Formula & Theory & Remark & Result \\
\hline
MgO-SiO$_2$-SrO glass (molar ratio 53:24:23) & ML-DFT-r2SCAN & a learned potential made the glass & predicted bandgap energy with band tails included 3.88 eV \\
Se$_{59}$As$_{28}$Ge$_{13}$ glass & ML-r2SCAN+D3 & a learned potential made the glass & predicted band gap excluding tail states 1.75 eV \\
SiO$_2$-CaO-Al$_2$O$_3$ glass (molar ratio 54.6:42.3:3.1) & ML-DFT-HSE06 & a learned potential made the glass & predicted bandgap energy with band tails included 5.51 eV \\
Si$_{0.6}$Y$_{0.33}$Al$_{0.07}$O$_{1.08}$N$_{0.48}$ glass & ML-DFT-r2SCAN & a learned potential made the glass & predicted bandgap energy with band tails included 3.63 eV \\
amorphous Sr49Al30Sb21 oxide & ML-DFT-HSE06 & a learned potential made the glass & predicted bandgap energy with band tails included 4.39 eV \\
Si$_{0.51}$Mg$_{0.49}$O$_{1.1}$N$_{0.27}$ glass & ML-DFT-r2SCAN & a learned potential made the glass & predicted bandgap energy with band tails included 3.41 eV \\
Te$_{59}$Se$_{18}$Ge$_{15}$Si$_8$ glass & ML-DFT-HSE06 & a learned potential made the glass & predicted band gap excluding tail states 1.50 eV \\
Se$_{59}$Sb$_{24}$As$_{17}$ glass & ML-r2SCAN+D3 & a learned potential made the glass & predicted band gap excluding tail states 1.49 eV \\
SiO$_2$-MgO-Ta$_2$O$_5$ glass (molar ratio 68.7:28.7:2.6) & ML-DFT-HSE06 & a learned potential made the glass & predicted bandgap energy with band tails included 5.43 eV \\
La$_{0.47}$Si$_{0.41}$Y$_{0.06}$Sr$_{0.06}$O$_{1.32}$N$_{0.23}$ glass & ML-DFT-r2SCAN & a learned potential made the glass & predicted bandgap energy with band tails included 3.51 eV \\
Ga$_{0.92}$Y$_{0.08}$O$_{1.15}$N$_{0.24}$ glass & ML-DFT-r2SCAN & a learned potential made the glass & predicted bandgap energy with band tails included 2.68 eV \\
amorphous Ge32Sb11S38Se19 & ML-r2SCAN+D3 & a learned potential made the glass & predicted band gap excluding tail states 1.77 eV \\
amorphous As40Sb19Te41 & ML-r2SCAN+D3 & a learned potential made the glass & predicted band gap excluding tail states 1.00 eV \\
Ga$_2$O$_3$-Sc$_2$O$_3$-Ta$_2$O$_5$ glass (molar ratio 72:17:11) & ML-DFT-HSE06 & a learned potential made the glass & predicted bandgap energy with band tails included 4.54 eV \\
Sr$_{0.51}$Si$_{0.42}$Y$_{0.07}$O$_{1.13}$N$_{0.22}$ glass & ML-DFT-HSE06 & a learned potential made the glass & predicted bandgap energy with band tails included 4.04 eV \\
SiO$_2$-Sc$_2$O$_3$ glass (molar ratio 72.6:27.4) & ML-DFT-HSE06 & a learned potential made the glass & predicted bandgap energy with band tails included 5.58 eV \\